Values estimated by a neural network for possibly hypothetical materials:

| formula | space group | system | functional | WF [eV] |
|---|---|---|---|---|
| BaNi2ZnSi | P4/nmm | (112) surface | ML-r²SCAN | 3.01 |